Machine-learning estimates, not calculations

We ran ML-HSE06 on interstitial F next to interstitial Fe in HfO2 (Pca21) and found that its binding energy of the complex (energy released on pairing) for F$_{\mathrm{i}}$ (q = -1) + Fe$_{\mathrm{i}}$ (q = +2) → (F$_{\mathrm{i}}$–Fe$_{\mathrm{i}}$) (q = +1) is 0.68 eV.